Within ML-r2SCAN with HSE06's shift, amorphous Ge9Te79Se12 (remark: a learned potential made the glass; this method failed a lab check) is found to have a predicted Tauc gap of 0.60 eV. non-crystalline Si–Y–O–N (28.4 at.% Si, 12.2 at.% Y, 27.9 at.% O and 31.5 at.% N) was studied in ML-r2SCAN with HSE06's shift (remark: a learned potential made the glass; this method failed a lab check), where its predicted Tauc gap equals 4.54 eV. amorphous Mg43.3Al5.4O51.3 was studied in ML-r2SCAN with HSE06's shift (remark: a learned potential made the glass; this method failed a lab check), where its predicted Tauc gap equals 4.26 eV. amorphous Si34.5Y3.1Mg1.2O34.3N27 was studied in ML-r2SCAN with HSE06's shift (remark: a learned potential made the glass; this method failed a lab check), where its predicted Tauc gap equals 4.96 eV. Within ML-r2SCAN with HSE06's shift, amorphous gallium-iron-tellurium (22 at.% Ga, 14 at.% Fe and 64 at.% Te) (remark: a learned potential made the glass; this method failed a lab check) is found to have a predicted Tauc gap of 0.86 eV. Within ML-r2SCAN with HSE06's shift, amorphous Fe92La8 oxynitride with 12% N (remark: a learned potential made the glass; this method failed a lab check) is found to have a predicted Tauc gap of 3.52 eV. Within ML-r2SCAN with HSE06's shift, amorphous Ga52Fe34Ge14 oxide (remark: a learned potential made the glass; this method failed a lab check) is found to have a predicted Tauc gap of 3.80 eV. Within ML-r2SCAN with HSE06's shift, amorphous Bi21.9Ta9.9Hf3.5O64.7 (remark: a learned potential made the glass; this method failed a lab check) is found to have a predicted Tauc gap of 3.69 eV. Within ML-r2SCAN with HSE06's shift, amorphous W25.3Mg9.8O23.4N41.5 (remark: a learned potential made the glass; this method failed a lab check) is found to have a predicted Tauc gap of 2.95 eV. amorphous La37.6Ti2O60.4 was studied in ML-r2SCAN with HSE06's shift (remark: a learned potential made the glass; this method failed a lab check), where its predicted Tauc gap equals 4.76 eV. Within ML-r2SCAN with HSE06's shift, amorphous silver-germanium-sulfur (27 at.% Ag, 41 at.% Ge and 32 at.% S) (remark: a learned potential made the glass; this method failed a lab check) is found to have a predicted Tauc gap of 0.47 eV. Within ML-r2SCAN with HSE06's shift, amorphous Ti12.4Al11.4Nb8.4Ta1.3O66.4 (remark: a learned potential made the glass; this method failed a lab check) is found to have a predicted Tauc gap of 4.19 eV. amorphous Te21.6Sr17.6O60.8 was studied in ML-r2SCAN with HSE06's shift (remark: a learned potential made the glass; this method failed a lab check), where its predicted Tauc gap equals 3.81 eV. Within ML-r2SCAN with HSE06's shift, amorphous Ta30.1Te6.2O15.9N47.8 (remark: a learned potential made the glass; this method failed a lab check) is found to have a predicted Tauc gap of 2.85 eV. amorphous Si35Hf34N31 oxide was studied in ML-r2SCAN with HSE06's shift (remark: a learned potential made the glass; this method failed a lab check), where its predicted Tauc gap equals 4.65 eV. Within ML-r2SCAN with HSE06's shift, amorphous hafnium-selenium (11 at.% Hf and 89 at.% Se) (remark: a learned potential made the glass; this method failed a lab check) is found to have a predicted Tauc gap of 1.45 eV.